ML estimates for materials that may not exist (not first-principles results)

ML-hybrid DFT (HSE06) run on monoclinic Ge2Se3 (space group P21/c), Se-on-Ge antisite (Se(Ge)) (remark: further charges may be stable) finished: charge-state transition level (0/+1) referenced to the VBM = 0.43 eV
ML-r2SCAN with HSE06 band edges run on trigonal zinc sulphide (space group P3m1), Dy substitutional on Zn (Dy(Zn)) (remark: further charges may be stable; 4f levels left out) finished: charge-state transition level (0/+1) referenced to the VBM = 3.33 eV
ML-r2SCAN with HSE06 band edges run on monoclinic Co2Si2O7 (space group C2/c), native O interstitial (O(i)) (remark: further charges may be stable) finished: charge-state transition level (0/+1) referenced to the VBM = 1.38 eV
ML-hybrid DFT (HSE06) run on monoclinic mercury indium sulfide Hg5In2S8 (space group C2), La substitutional on Hg (La(Hg)) (remark: further charges may be stable) finished: charge-state transition level (0/+1) referenced to the VBM = 1.33 eV
ML-r2SCAN+rVV10 with HSE06 band edges run on rhombohedral AlSiAs (space group R3m), As-on-Al antisite (As(Al)) (remark: further charges may be stable) finished: charge-state transition level (0/+1) referenced to the VBM = 0.87 eV
ML-hybrid DFT (HSE06) run on orthorhombic zinc silicate (space group Pnma), Al substitutional on Zn (Al(Zn)) (remark: further charges may be stable) finished: charge-state transition level (0/+1) referenced to the VBM = 4.66 eV
ML-hybrid DFT (HSE06) run on LaAuO2 (space group Immm), O vacancy (remark: further charges may be stable) finished: charge-state transition level (0/+1) referenced to the VBM = 0.85 eV
ML-DD-RSH-CAM run on rhombohedral rubidium barium molybdenum oxide Rb2BaMo2O8 (space group R-3m), O-site vacancy (V(O)) (remark: further charges may be stable) finished: charge-state transition level (0/+1) referenced to the VBM = 5.32 eV